Learned estimates of DFT results (not simulated directly):

- amorphous Si69La24Sr7 oxide: an ML model of a learned potential mass density ρ_m 3.44 g/cm^3
- amorphous Sr54Si46 oxynitride with 12% N: an ML model of a learned potential mass density ρ_m 3.74 g/cm^3
- Mg0.58Si0.29Ta0.13O1.15N0.22 glass: an ML model of a learned potential mass density ρ_m 3.86 g/cm^3
- amorphous Sb12As10Te78: an ML model of a learned potential mass density ρ_m 5.90 g/cm^3
- amorphous Si85Ta15 oxynitride with 35% N: an ML model of a learned potential mass density ρ_m 3.49 g/cm^3
- Si0.68Ta0.26Ti0.06O1.3N0.56 glass: an ML model of a learned potential mass density ρ_m 4.02 g/cm^3
- amorphous As46Al33Sr21 oxynitride with 23% N: an ML model of a learned potential mass density ρ_m 3.88 g/cm^3
- S81Si12Ga7 glass: an ML model of a learned potential mass density ρ_m 1.99 g/cm^3
- amorphous Ge38Si24Se38: an ML model of a learned potential mass density ρ_m 4.09 g/cm^3
- Te0.58Sr0.42O1.07N0.34 glass: an ML model of a learned potential mass density ρ_m 4.55 g/cm^3
- S56Ge23As15Al6 glass: an ML model of a learned potential mass density ρ_m 3.00 g/cm^3
- amorphous Si91Mg9 oxynitride with 10% N: an ML model of a learned potential mass density ρ_m 2.35 g/cm^3